Rough figures, taken from calculations and perturbed at random.

What does approximate r²SCAN give for the acceptor ionization energy (−/0) of the (Hf_Ge + N_O) complex in hexagonal germanium dioxide? 3.0 eV.
The approximate r²SCAN functional places the lowest calculated energy vs. the NN pair (charge +2, separation 4.33 Å) for the (Cl_O + Hf_Al) complex in alpha-alumina (R3̄c) at about -0.18 eV.
Going by approximate r²SCAN+rVV10 with HSE06 band edges, the p-type Schottky barrier height for MnPt(001) on tetragonal PbTiO₃(100) (remark: this method failed a lab check: a barrier's change between two metals on one substrate) should be 2.74 eV.
Approximate r²SCAN+rVV10 with HSE06 band edges | PbI2 on Sb2Te3 (remark: this method failed a lab check: barrier for holes) | ΔEv (bottom layer relative to the top layer) | about 1.45 eV
Here the migration barrier for 3D diffusion for C migration by the interstitial mechanism in Ir (Fm-3m, fcc) is given by approximate r²SCAN as 1.55 eV.
In the case of Lu₂Si₂O₇(010) grown on CdTe(110), the ΔEv (film relative to the substrate) from approximate r²SCAN+rVV10 with HSE06 band edges is about -2.59 eV.
Evaluating the Eb (neutral pair from neutral constituents, > 0 is attractive) for the (Ga_Si + Oᵢ) complex in 4H-silicon carbide with approximate HSE06 gives 1.0 eV.
Note that the approximate PBE0 acceptor ionization energy (−/0) for W_Hf in monoclinic hafnium oxide (P2₁/c) is 5.7 eV.
Going by approximate r²SCAN+rVV10, the work of interfacial separation for V₃Ge(100) grown on trigonal GeO₂(101̄1) (remark: this method failed a lab check: work of separation) should be about 3.20 J/m^2.
The Eb (Fermi level in the middle of the gap, > 0 is attractive) that approximate HSE06 assigns to the (B_Si + V_C) complex in 4H-silicon carbide is about 2.49 eV.
Density functional theory with approximate r²SCAN+rVV10 with HSE06 band edges puts the p-type Schottky barrier height for P63mc MoN(10-10) on Pm-3m SrTiO3(100) (remark: this method failed a lab check: a barrier's change between two metals on one substrate) at 2.85 eV.
For the migration barrier for 3D diffusion for diffusion of the Cl_O-V_O complex in bixbyite scandium oxide (q=+1) (remark: At the lowest form or the saddle a carrier is only weakly bound, and spreads over much of the supercell), the approximate r²SCAN value is 2.4 eV.
Note on Ga replacing Ge or Si at the interface between Ge and the Si(110) substrate (areal density 1.59 × 10¹⁴ cm⁻²): partitioning energy (bulk Ge minus bulk Si) with approximate HSE06 is about -0.7 eV.
The ΔEc (insulator relative to the semiconductor) for a film of a-Ga₀.₈Ba₀.₂O₁.₄ on InAs (remark: a learned potential made the glass; this method failed its lab check), according to approximate r²SCAN with hybrid band edges, is 2.04 eV.
For reference, the approximate r²SCAN+rVV10 with HSE06 band edges ΔEc (top layer relative to the bottom layer) for monolayer MoSe₂ stacked on monolayer InSe is -0.2 eV.
The approximate r²SCAN number for the interface segregation energy E_seg with respect to bulk Si of Ga in place of Ge or Si at the interface of Si0.5Ge0.5 on Si(001) (1.69×10¹⁴ per cm²) (remark: the alloy is an ordered stand-in) is -0.29 eV.
What does approximate HSE06 give for the energy to transfer the dopant from the AlAs interior to the interface of Fe in place of Al or Ga at the interface of AlAs on GaAs(001) (1.56×10¹⁴ per cm²)? 0.01 eV.
Next is ML Bi₂Te₃ contacted by Bi(0001) (remark: this method failed a lab check: a barrier's change between two contacts, against spectra), where approximate r²SCAN+rVV10 with HSE06 band edges puts the p-type Schottky barrier height at about 1.6 eV.
